According to ML-r²SCAN+rVV10, orthorhombic YTc3Si2 [Cmcm] has a cohesive energy (E_coh) of 6.2 eV atom⁻¹.

According to ML-r²SCAN+rVV10, orthorhombic Ba2BeS2F2 [Amm2] has a cohesive energy (E_coh) of 5.2 eV atom⁻¹.

According to ML-r2SCAN, trigonal La4Nb2Al4ZnIn4 [P3m1] has a cohesive energy (E_coh) of 4.0 eV atom⁻¹.

At the ML-r2SCAN level, ZrNi6Al [P63/mmc] shows a cohesive energy (E_coh) of 5.1 eV atom⁻¹.

According to ML-r²SCAN+rVV10, monoclinic Cs2NpPuS4 [P2/m] has a cohesive energy (E_coh) of 4.8 eV atom⁻¹.

According to ML-r2SCAN, YHf4N6 [Cmcm] has a cohesive energy (E_coh) of 7.3 eV atom⁻¹.

According to ML-r2SCAN, orthorhombic Ba7Mg2H18 [Pba2] has a cohesive energy (E_coh) of 2.8 eV atom⁻¹.

According to ML-r²SCAN+rVV10, triclinic Fe2TiOSe4 [P-1] has a cohesive energy (E_coh) of 4.5 eV atom⁻¹.

According to ML-r2SCAN, triclinic Rh2Cu2Mg [P1] has a cohesive energy (E_coh) of 4.3 eV atom⁻¹.

At the ML-r2SCAN level, Sr2PdP2 [C2/m] shows a cohesive energy (E_coh) of 4.0 eV atom⁻¹.

According to ML-r²SCAN+rVV10, triclinic C28H22Cd3O20P4 [P-1] has a cohesive energy (E_coh) of 5.2 eV atom⁻¹.

According to ML-r2SCAN, TaZn5Co6Ge2 [Cmmm] has a cohesive energy (E_coh) of 3.8 eV atom⁻¹.

According to ML-r2SCAN, monoclinic BaLiTa2Co2Cu2 [Pm] has a cohesive energy (E_coh) of 4.5 eV atom⁻¹.

According to ML-r2SCAN, hexagonal In3WO6 [P63mc] has a cohesive energy (E_coh) of 5.0 eV atom⁻¹.

According to ML-r2SCAN, tetragonal Hf2MgGa2 [P4/mbm] has a cohesive energy (E_coh) of 4.5 eV atom⁻¹.

According to ML-r²SCAN+rVV10, hexagonal Li3Se2Au [P-62m] has a cohesive energy (E_coh) of 3.4 eV atom⁻¹.